Estimates for ideal, clean interfaces

According to ML-predicted r²SCAN+rVV10, the Ru(0001) [P63/mmc]/CaIr2P2(10-10) [P3221] interface (remark: this method failed a lab check: work of separation) has an ideal work of separation (W_sep) of 2.37 J m-2.
At the ML-predicted r²SCAN+rVV10 level, the NbIr(100) [P4/mmm]/LaGaO3(001) [Pnma] interface (remark: this method failed a lab check: work of separation) shows an ideal work of separation (W_sep) of 3.08 J m-2.
According to ML-predicted r²SCAN+rVV10, the Mo3B2(110) [P4/mbm]/Ho2O3(110) [Ia-3] interface (remark: this method failed a lab check: work of separation) has an ideal work of separation (W_sep) of 2.18 J m-2.
According to ML-predicted r²SCAN+rVV10, R-3 CaSnO3(0001) on Pnma LaFeO3(110) has an ideal work of separation (W_sep) of 1.36 J m-2.